ScZrSbO6 (P-31c) / ML-hybrid DFT (HSE06) / predicted band gap 5.02 eV
FrCrBr3 (Pban) / ML-hybrid DFT (HSE06) / predicted band gap 2.92 eV
Bi₃Cu₁₀Ge₂S₂₀Sb₅ (C2) / ML-hybrid DFT (HSE06) / predicted band gap 1.46 eV
MnNi₆Si (P4/mmm) / ML-hybrid DFT (HSE06) / predicted band gap 0.00 eV
AgIn₂LiSe₂Te₂ (C2) / ML-hybrid DFT (HSE06) / predicted band gap 1.56 eV
Li₃O₁₂S₃V (R-3) / ML-hybrid DFT (HSE06) / predicted band gap 3.24 eV
Br₂Hg₃Te₂ (C2/m) / ML-hybrid DFT (HSE06) / predicted band gap 2.04 eV
TlAlF4 (P4/mmm) / ML-hybrid DFT (HSE06) / predicted band gap 5.32 eV
Na₂S₄SbY (R-3m) / ML-hybrid DFT (HSE06) / predicted band gap 2.05 eV
K3YFe2Se6 (C2/m) / ML-hybrid DFT (HSE06) / predicted band gap 1.58 eV
Ga₄HgP₄Se (R3m) / ML-hybrid DFT (HSE06) / predicted band gap 1.67 eV
Sc₆SiZn₅ (Cmmm) / ML-hybrid DFT (HSE06) / predicted band gap 0.00 eV
LaO₅ScSr₂ (P2₁/c) / ML-hybrid DFT (HSE06) / predicted band gap 5.14 eV
As₂InLiNa₂ (Cmce) / ML-hybrid DFT (HSE06) / predicted band gap 1.22 eV
O₇Pb₂Sn₂Zn (Fddd) / ML-DD-r2SCANH with spin-orbit coupling / predicted band gap 3.23 eV
Rb2AgAs (Cmcm) / ML-hybrid DFT (HSE06) / predicted band gap 1.76 eV
C₆F₂₆IrO₆Sb₄V (P1) / ML-hybrid DFT (HSE06) / predicted band gap 3.13 eV
Br₈CsFrSr₃ (Cm) / ML-hybrid DFT (HSE06) / predicted band gap 5.47 eV
Mn₂O₈RbSe₂Y (P6₃mc) / ML-GW (G0W0@r2SCAN) / predicted band gap 5.07 eV
BiBr₆GaIn₂ (R3) / ML-hybrid DFT (HSE06) / predicted band gap 2.55 eV
Cu₃La₃P₈Pd₃Y₃ (Cmc2₁) / ML-hybrid DFT (HSE06) / predicted band gap 0.00 eV
SSnTi (C2) / ML-hybrid DFT (HSE06) / predicted band gap 0.00 eV
BiPTe₆ (R-3m) / ML-hybrid DFT (HSE06) / predicted band gap 0.00 eV
CoFe₁₆Mg₈S₈Se₂₄Sn₇ (P1) / ML-hybrid DFT (HSE06) / predicted band gap 1.42 eV